Task: estimate the ML-r²SCAN result for Ti₃Ir on top of a-HfSiO₄ (remark: a learned potential made the glass; this method failed a lab check).
Answer: effective work function 3.9 eV

Task: estimate the ML-r2SCAN+rVV10 result for amorphous Zn72Ga17In11 oxide (remark: a learned potential made the glass).
Answer: Young's modulus 94 GPa

Q: What does ML-HSE06+SOC give for Ge/Si0.96875Sn0.03125 on In0.125Ga0.875As(001) (remark: this method failed a lab check)?
A: The hole barrier from the first layer into the second is 0.5 eV.

Task: estimate the ML-HSE result for the (312̄) Cs₂Hg(TeO₃)₂ surface [C2/m] (from the bulk band edges).
Answer: ionization potential 5.9 eV

Task: estimate the ML-r²SCAN result for the (101̄) BaTi₂O₅ surface [C2].
Answer: surface energy 1.0 J/m2

Task: estimate the ML-r2SCAN+rVV10 with HSE06 band edges result for the CaPdF₆(011̄2)/BaCu₂O₂(001) heterojunction, coincidence cell 2.
Answer: valence offset (film less substrate) -2.9 eV

Task: estimate the ML-r²SCAN result for Rh₃Se₈ on InGaP₂(001).
Answer: interface energy 0.4 J/m²

Task: estimate the ML-r2SCAN, quasi-harmonic to first order result for HgTa8O14 [Pbam].
Answer: mean linear thermal expansion at 300 K by r2SCAN 5 10⁻⁶/K

Q: What does ML-r2SCAN+rVV10 with HSE06 band edges give for R-3m Sb(0001) on P-3m1 La2O3(0001) (remark: this method failed a lab check)?
A: The electron barrier is 3.1 eV.

Task: estimate the ML-r2SCAN+rVV10 with HSE06 band edges result for Sb(0001)/brookite-type TiO₂(110).
Answer: electron barrier 0.6 eV

Q: What does ML-r²SCAN give for MgBeB₄S₈ [I4̄]?
A: The mean lattice thermal conductivity with one isotope of each element at 300 K by the Boltzmann equation in r2SCAN is 15 W/(m K).

Task: estimate the ML-r²SCAN result for Rb₂NiCdF₆ [P4/mcc].
Answer: shear modulus 31 GPa